Compound	Space group	Functional	Lowest bare plasma energy over all polarisations [eV]
Pt3In3LuY2	No. 189	ML-r²SCAN	3.01
Pr2Sm3Si4	P21/c	ML-r²SCAN	1.41